Output of a DFT surrogate for real and hypothetical materials (not first-principles results)

We ran ML-r2SCAN on the yttrium silicide Y3Si2 [P4_32_12, no. 96] and found that its predicted band gap is 0.00 eV.
When the Fe(100)/MoSe2 monolayer contact is calculated with ML-r²SCAN+rVV10, the unrelaxed interfacial cleavage energy is 1.16 J m-2.
When a film of HfNi2Ga on InAs(110) is calculated with ML-r2SCAN, the interfacial energy is 0.53 J m-2.
When Br substituting for S (Br_{S}) in platinum disulfide (PtS2) [R-3m, no. 166] is calculated with ML-HSE06 (remark: further charges may be stable), the E(0/1-) - E_VBM is 1.86 eV.
We ran ML-HSE06 on the lithium actinium tungsten oxide LiAcW2O8 [P-1, no. 2] and found that its predicted band gap is 5.27 eV.
When SmNbO4 [I41/amd] is calculated with ML-r²SCAN, quasi-harmonic to first order, the r2SCAN-calculated average linear thermal expansivity at T = 300 K is 3.0 ppm/K.
We ran ML-r²SCAN+rVV10 on the (51-3) surface of Cs9Rb3Sc12Ti8Se40 [Cm] and found that its γ_surf is 0.42 J m-2.
When the (100) surface of LiHgOCl [Pmma] (from the bulk band edges) is calculated with ML-r2SCAN, the ionization energy is 6.49 eV.
When the (111) surface of Sr2RhCu [Amm2] is calculated with ML-r2SCAN, the γ_surf is 0.64 J m-2.
When a-TiO2-Nb2O5-Sc2O3 (molar ratio 64.9:22.3:12.8) is calculated with ML-r2SCAN (remark: a learned potential made the glass), the static dielectric constant is 26.6.
We ran ML-r2SCAN on Ba4YSbS8(010) surface [Cmmm, no. 65] (from the bulk band edges) and found that its ionization energy is 4.47 eV.
We ran ML-r2SCAN on the (110) surface of ScTi4Pt5 intermetallic [P4/mmm, no. 123] and found that its E_vac − EF is 4.05 eV.
We ran ML-r²SCAN+rVV10, quasi-harmonic to first order on Te4O9 [R-3, no. 148] and found that its r2SCAN-calculated average linear thermal expansivity at T = 300 K is 8.8 ppm/K.
We ran ML-r2SCAN on Rh4CaAl3 [Pmmm] and found that its shear modulus μ is 89 GPa.
We ran ML-r2SCAN on a neutral I vacancy in K2YIO6 [Fm-3m] (I-rich) and found that its formation energy E_f is 9.70 eV.
We ran ML-r²SCAN with HSE06's shift on a-Se32Te26Ta25P17 (remark: a learned potential made the glass; this method failed a lab check) and found that its predicted band gap energy by the Tauc method is 1.38 eV.